Estimates for ideal, clean interfaces

At the ML-r2SCAN+rVV10 level, titanium hydride (112) on an iridium(110) substrate shows a work of separation (WoS) of 4.02 J m⁻².
At the ML-r2SCAN+rVV10 level, tantalum nitride (10-11) (P-62m) on a Nb5N6(10-10) substrate shows a work of separation (WoS) of 3.66 J m⁻².
At the ML-r2SCAN+rVV10 level, I-42d CuGaSe2(110) on P42/mnm GeO2(110) shows a work of separation (WoS) of 0.38 J m⁻².
At the ML-r2SCAN+rVV10 level, P63/mmc Zn(10-10) on Pnma BaCO3(001) (remark: this method failed a lab check: work of separation) shows a work of separation (WoS) of 0.34 J m⁻².
According to ML-r2SCAN+rVV10, P4/mbm YB4(100) on C2/m CoGe(001) has a work of separation (WoS) of 2.93 J m⁻².
At the ML-r2SCAN+rVV10 level, tantalum triselenide (001) on a hafnium oxide (010) (Pbca) substrate (remark: this method failed a lab check: work of separation) shows a work of separation (WoS) of 0.39 J m⁻².
At the ML-r2SCAN+rVV10 level, lithium iodide (110) on a CsCuO(100) substrate shows a work of separation (WoS) of 0.51 J m⁻².
According to ML-r2SCAN+rVV10, C2/c V2Se9(110) on Fm-3m CaS(100) has a work of separation (WoS) of 0.3 J m⁻².
At the ML-r2SCAN+rVV10 level, Zr3AlN(021) on a sodium bromide (110) substrate (remark: this method failed a lab check: work of separation) shows a work of separation (WoS) of 0.79 J m⁻².
At the ML-r2SCAN+rVV10 level, diiron boride (211) on an YGa2(10-11) substrate shows a work of separation (WoS) of 2.85 J m⁻².
According to ML-r2SCAN+rVV10, P63/mmc Pm(0001) on P6422 TaSi2(10-10) has a work of separation (WoS) of 3.24 J m⁻².
According to ML-r2SCAN+rVV10, Fd-3m LuIr2(111) on Pmmn Cu3Al(100) has a work of separation (WoS) of 3.93 J m⁻².
At the ML-r2SCAN+rVV10 level, lead zirconate (100) on a copper tantalum telluride (110) substrate shows a work of separation (WoS) of 0.53 J m⁻².
At the ML-r2SCAN+rVV10 level, NdHg(100) on a strontium metatantalate (100) substrate (remark: this method failed a lab check: work of separation) shows a work of separation (WoS) of 1.65 J m⁻².
According to ML-r2SCAN+rVV10, LaCd(100) on a copper(110) substrate has a work of separation (WoS) of 2.73 J m⁻².
According to ML-r2SCAN+rVV10, P4/mbm Nb3Si2(110) on I-42d CuPN2(110) (remark: this method failed a lab check: work of separation) has a work of separation (WoS) of 3.73 J m⁻².
According to ML-r2SCAN+rVV10, molybdenum(111) on an ytterbium(100) substrate has a work of separation (WoS) of 2.68 J m⁻².
At the ML-r2SCAN+rVV10 level, silver(111)/molybdenum trioxide (100) (remark: this method failed a lab check: a work of adhesion's change between two substrates) shows an interfacial cleavage energy of 0.78 J m⁻².
At the ML-r2SCAN+rVV10 level, R-3m PdCoO2(01-15) on P63/mmc Cr2AlC(0001) shows a work of separation (WoS) of 3.94 J m⁻².
At the ML-r2SCAN+rVV10 level, vanadium diboride (10-12) on a tantalum nitride (10-10) (P-62m) substrate shows a work of separation (WoS) of 3.93 J m⁻².
At the ML-r2SCAN+rVV10 level, Hf5Al3N(10-10) on a calcium zirconate (001) substrate (remark: this method failed a lab check: work of separation) shows a work of separation (WoS) of 1.82 J m⁻².
According to ML-r2SCAN+rVV10, silver oxide (100) on an AgYTe2(100) substrate has a work of separation (WoS) of 1.93 J m⁻².
According to ML-r2SCAN+rVV10, iridium(111) on a lead iodide (0001) substrate (remark: this method failed a lab check: work of separation) has a work of separation (WoS) of 0.53 J m⁻².
According to ML-r2SCAN+rVV10, praseodymium hexaboride (111) on an ε-GaSe(0001) substrate (remark: this method failed a lab check: work of separation) has a work of separation (WoS) of 0.3 J m⁻².
According to ML-r2SCAN+rVV10, terbium arsenide (100) on a zirconium disilicide (010) substrate has a work of separation (WoS) of 1.97 J m⁻².
At the ML-r2SCAN+rVV10 level, yttrium monosilicide (111) on a Zr3Te(110) substrate shows a work of separation (WoS) of 2.96 J m⁻².
According to ML-r2SCAN+rVV10, molybdenum phosphide (10-11) on a scandium vanadate (100) substrate (remark: this method failed a lab check: work of separation) has a work of separation (WoS) of 1.08 J m⁻².
At the ML-r2SCAN+rVV10 level, I41/a CaZnF4(101) on P21/c Ba2TiO4(001) shows a work of separation (WoS) of 0.94 J m⁻².
At the ML-r2SCAN+rVV10 level, Hf2Ge(101) on a silver gallium sulfide (101) substrate (remark: this method failed a lab check: work of separation) shows a work of separation (WoS) of 1.98 J m⁻².
At the ML-r2SCAN+rVV10 level, Nb3Se4(11-20) on an YZn(100) substrate shows a work of separation (WoS) of 2.11 J m⁻².
At the ML-r2SCAN+rVV10 level, I-43d Y2C3(100) on Pm-3m MgAu(100) shows a work of separation (WoS) of 1.96 J m⁻².
At the ML-r2SCAN+rVV10 level, technetium(0001) on a Sr3SiO(100) substrate (remark: this method failed a lab check: work of separation) shows a work of separation (WoS) of 1.69 J m⁻².